Calculated results with some random noise added

Within approximate DFT (r2SCAN), As migration by the interstitial mechanism in GaN (P63mc) (wurtzite, charge -1) (remark: In r2SCAN a form with the displaced host atom further from the guest, or the host further rearranged, lies up to 0.3 eV below the lowest compact form) is found to have a migration energy for two-dimensional diffusion in the (0 0 1) plane of 1.98 eV.